Rough figures, taken from calculations and perturbed at random

monoclinic HfO2, lutetium at a hafnium site next to nitrogen substituting for oxygen by approximate HSE06 (remark: the host may rearrange around Lu_Hf–N_O(+1)) => thermodynamic +1/-2 level above the valence band 2.48 eV
α-Al2O3, Sb atom at an interstitial site with charge -1 by approximate r2SCAN (remark: In r2SCAN a form with the displaced host atom further from the guest, or the host further rearranged, lies up to 0.2 eV below the lowest compact form) => migration energy (in all three dimensions) 1.2 eV